Note: every value here is a machine-learned estimate of the named method's result; none was calculated or measured. Some random noise has been added.

For a system consisting of W(110) on HfC(001) (rock salt structure) with O at 0.83 monolayer coverage where the two meet (remark: this method has passed no lab check, and failed one on pairs that react), the ML-estimated r2SCAN+rVV10 relaxed separation energy per unit area is 1.1 J/m².
If ML-estimated r2SCAN is used for Cd(0001)/B-ended CuAl2-type Ta2B(001) with C impurities at 3.0e14 cm⁻² between film and substrate (remark: not checked against measurements), the resulting interfacial work of separation is 1.21 J/m2.
System: the NiAl(110)/SrO-ended cubic perovskite-type SrTiO3(001) boundary decorated with N impurities at 7.7e14 cm⁻² (remark: not checked against measurements); functional: ML-estimated r2SCAN; relaxed separation energy per unit area: 0.4 J/m2.
The ML-estimated r2SCAN functional places the relaxed work of adhesion for an overlayer of Pd(111) on polar orthorhombic hafnia-type HfO2(210) with P at a dose of 1.3e15 cm^-2 at the buried interface (remark: not checked against measurements) at 0.7 J/m².
Turning to an overlayer of Tl(0001) on PtCoO2(11-20) (delafossite structure) with Mn at an areal density of 6.9 nm^-2 at the buried interface (remark: not checked against measurements), the ML-estimated r2SCAN relaxed separation work (lower of the values for leaving the impurity on the film or on the substrate) amounts to about 1.9 J/m².
In the ML-estimated r2SCAN description of the interface between Cu(111) and Ti-ended Ti5Si3(10-11) (Mn5Si3 structure) containing 2.5 Mn atoms per square nanometre (remark: not checked against measurements), the separation energy per unit area (after relaxation, impurity kept on the side that minimizes the energy) is 2.9 J/m2.
Applied to Sc(0001) on MgAl2O4(001) (spinel structure) with an amount of Cl equivalent to 0.40 ML trapped beneath the film (remark: this method failed a lab check: a work of adhesion's change between two substrates), ML-estimated r2SCAN+rVV10 gives the work of adhesion (energy per area to part the interface into relaxed surfaces, leaving the impurity where the energy is lower) as 0.4 J/m2.
The separation energy per unit area (after relaxation, impurity kept on the side that minimizes the energy) that ML-estimated r2SCAN assigns to the NiAl(110)/MnP-type NiSi(111) junction incorporating H at an areal density of 3.5 nm^-2 (remark: not checked against measurements) is 2.07 J/m².
The ML-estimated r2SCAN relaxed separation work (lower of the values for leaving the impurity on the film or on the substrate) for Cd(0001) on litharge-type SnO(001) with 0.87 ML of Mn where the two meet (remark: not checked against measurements) is 0.85 J/m2.
For an overlayer of Tl(0001) on B-ended aluminium diboride-type TaB2(0001) with N at an areal density of 5.4 nm^-2 at the buried interface (remark: not checked against measurements), the relaxed film-substrate work of separation at the ML-estimated r2SCAN level of theory is 0.9 J/m².
